Formula & Space group & Functional & Energy of formation [eV/atom] \\
\hline
PdFeIn2GaO7 & P6_3mc, no. 186 & ML-r2SCAN+U & -1.68 \\
Rb2OsCl5F & I4mm, no. 107 & ML-r²SCAN & -1.66 \\
Ca4Pt4Si3 & Cmcm, no. 63 & ML-r²SCAN & -1.04 \\
Zn3Si3Hg2Ru3O23 & P2_1/c, no. 14 & ML-r2SCAN0 & -1.40 \\